| compound | symmetry | case | method | formation energy of a close antisite pair [eV] |
|---|---|---|---|---|
| monoclinic Ag2AlTi2S6 | C2/m | Al_Ag + Ag_Al antisite pair, charge: 0 | ML-r2SCAN meta-GGA | 1.49 |
| hexagonal GeNbS2 | P63/mmc | Ge_S + S_Ge antisite pair, charge: 0 | ML-r2SCAN meta-GGA | 2.90 |
| orthorhombic Y2Zn2O5 | Pna21 | Zn_Y + Y_Zn antisite pair, charge: 0 | ML-r2SCAN meta-GGA | 1.28 |
| hexagonal V2NiC | P63/mmc | Ni–V antisite pair, charge: 0 | ML-r2SCAN meta-GGA | 1.85 |
| rhombohedral Sr3B4Sb3Os3Pd6Rh | R3 | B_Sr + Sr_B antisite pair, charge: 0 | ML-r2SCAN meta-GGA | 4.96 |
| monoclinic Ba4SrTeAs2O | P21 | As_Ba + Ba_As antisite pair, charge: 0 | ML-r²SCAN+rVV10 | 5.55 |
| Y8NiPd2 | C2/m | Y and Ni on each other's sites, charge: 0 | ML-r2SCAN meta-GGA | 2.16 |
| tetragonal V5Si3 | - | Si–V antisite pair, charge: 0 | ML-r2SCAN meta-GGA | 2.94 |
| GeSiSe4 | P21/c | Ge and Si on each other's sites, charge: 0 | ML-r2SCAN meta-GGA | 0.28 |
| cubic ScGa7SbAs7 | F-43m | As_Sb + Sb_As antisite pair, charge: 0 | ML-r²SCAN+rVV10 | -0.34 |
| triclinic Ca2FN3 | P-1 | Ca_F + F_Ca antisite pair, charge: 0 | ML-r2SCAN meta-GGA | 6.10 |
| orthorhombic CaSbPt3Rh | Pmmm | Pt_Sb + Sb_Pt antisite pair, charge: 0 | ML-r²SCAN+rVV10 | 1.81 |
| monoclinic AuGe | P21/m | Ge_Au + Au_Ge antisite pair, charge: 0 | ML-r2SCAN meta-GGA | 0.76 |
| monoclinic VCoSi2 | P2 | Co_Si + Si_Co antisite pair, charge: 0 | ML-r2SCAN meta-GGA | 2.28 |
| tetragonal Zr4Ti3W3N10 | I4/mmm | Ti_Zr + Zr_Ti antisite pair, charge: 0 | ML-r2SCAN meta-GGA | -0.44 |
| tetragonal AgBTe2 | I-42d | B_Ag + Ag_B antisite pair, charge: 0 | ML-r2SCAN meta-GGA | 2.37 |
| V3W | Immm | V and W on each other's sites, charge: 0 | ML-r2SCAN meta-GGA | -0.03 |
| monoclinic La6Co2C | C2/m | La_C + C_La antisite pair, charge: 0 | ML-r2SCAN meta-GGA | 3.57 |
| tetragonal LaZnAsSe | P4/nmm | As_Zn + Zn_As antisite pair, charge: 0 | ML-r2SCAN meta-GGA | 2.55 |
| triclinic Zr5Al4Co4Si2 | P-1 | Zr_Co + Co_Zr antisite pair, charge: 0 | ML-r2SCAN meta-GGA | 2.37 |
| tetragonal SrF4Al5 | P4/mmm | F_Sr + Sr_F antisite pair, charge: 0 | ML-r2SCAN meta-GGA | 3.01 |
| tetragonal Dy2Ti3Al8C10 | P4/mmm | Al_Ti + Ti_Al antisite pair, charge: 0 | ML-r2SCAN meta-GGA | 1.30 |
| hexagonal Th3Ti | P63/mmc | Ti_Th + Th_Ti antisite pair, charge: 0 | ML-r2SCAN meta-GGA | 0.56 |
| monoclinic ReMnGe2 | C2/m | Mn_Ge + Ge_Mn antisite pair, charge: 0 | ML-r2SCAN meta-GGA | 1.52 |